Machine-learning estimates, not calculations

β-Si3N4 (P63/m), B substituting for Si paired with a Lu atom occupying a Si site; ML-predicted HSE06; fixed-charge binding energy for B_Si(0) + Lu_Si(-1) → B_Si–Lu_Si(-1): 0.9 eV
silicon, extra, interstitial oxygen atom next to an oxygen atom at an interstitial site; surrogate HSE06; binding energy at E_F = the conduction band's bottom: 0.64 eV
rutile GeO2, C in place of one O atom beside Al at a Ge site; ML-predicted HSE06; energy gain upon Al_Ge(-1) + C_O(+6) → Al_Ge–C_O(+5): 2.82 eV
cubic BN, substitutional Si on the B sublattice beside Cu substituting for B; ML-estimated HSE06; E_B (neutral): 5.5 eV
cubic BAs (F-43m), C interstitial in the first coordination shell of Se on the As sublattice; ML-predicted HSE06; binding energy (positive if they attract) (Se_As(-1) + C_i(0) → Se_As–C_i(-1)): 0.87 eV
wurtzite AlN, Ca_Al-Fe_Al pair; surrogate HSE06; binding energy of the -1 complex: 0.16 eV
β-Ga2O3, nearest-neighbor pair of a W_Ga substitution and Mg in place of one Ga atom; ML-predicted HSE06; binding energy at E_F = the host's own trapped hole's level: 0.57 eV
zinc-blende GaSb, Cd_Ga-F_i pair; estimated HSE06; binding energy (positive if they attract) (Cd_Ga(-1) + F_i(-1) → Cd_Ga–F_i(-2)): -0.23 eV
zinc-blende SiGe (F-43m), As substituting for Ge adjacent to the V_Si defect, an ordered alloy; surrogate HSE06; neutral complex dissociation energy: 1.79 eV
zinc-blende GaAs (F-43m), Se at a site normally held by As with one Sn atom in place of a host Ga atom as its nearest neighbour; ML-estimated HSE06; binding energy (Fermi level at the valence band's top): -0.48 eV
2H-WSe2 (P63/mmc), interstitial H atom and S substituting for Se on neighbouring sites; ML-estimated HSE06; binding energy (positive if they attract) (between neutral defects): 0.06 eV
3C-SiC, Ge replacing a Si atom beside an As_Si substitution; ML-estimated HSE06; binding energy (attraction positive) for As_Si(+1) + Ge_Si(0) → As_Si–Ge_Si(+1): -0.05 eV
periclase (MgO), complex of substitutional Hf on the Mg sublattice and substitutional Te on the O sublattice; ML-HSE06; E_B (neutral): 0.66 eV
Si2N2O (Cmc21), single Li interstitial in the first coordination shell of the P-on-Si substitution; ML-HSE06; neutral binding energy: 3.75 eV
fluorite CeO2, complex of the H_i defect and a single O vacancy at nearest-neighbour separation; surrogate HSE06; neutral binding energy: 1.16 eV
InGaZnO4 (P2/m), Al occupying one Ga site immediately neighbouring Zr on the In sublattice, an ordered alloy; surrogate HSE06; neutral-state association energy: 0.05 eV
CuAu-type InGaAs2, S_As-Ta_Ga complex, an ordered alloy; surrogate HSE06; binding energy of the neutral pair: 0.3 eV
HfZrO4 (Pc), nearest-neighbor pair of Se replacing an O atom and substitutional Lu on the Zr sublattice, an ordered alloy; estimated HSE06; complex binding energy for total charge +1: 0.56 eV
m-ZrO2, nearest-neighbor pair of Li substituting for Zr and As replacing a Zr atom; estimated HSE06; binding energy (positive if they attract) (As_Zr(-3) + Li_Zr(-3) → As_Zr–Li_Zr(-6)): -1.1 eV
polar orthorhombic HfO2, nearest-neighbor pair of a copper atom at an interstitial site and cadmium replacing a hafnium atom; ML-predicted HSE06; charge-conserving binding energy for Cd_Hf(0) + Cu_i(+3) → Cd_Hf–Cu_i(+3): 0.68 eV
bixbyite In2O3, oxygen vacancy beside beryllium substituting for indium; ML-HSE06; binding energy (positive if they attract) (Be_In(0) + v_O(+2) → Be_In–v_O(+2)): 1.12 eV
wurtzite ZnO (P63mc), Sn replacing a Zn atom next to a F_i interstitial; surrogate HSE06; neutral complex dissociation energy: 2.91 eV
α-quartz SiO2, Cd on Si's site next to Zr on Si's site; ML-estimated HSE06; pair binding energy at total charge -1: 0.32 eV
cuprite Cu2O, single H interstitial and one Ca atom in place of a host Cu atom on neighbouring sites; ML-predicted HSE06; charge-neutral pair binding energy: 1.65 eV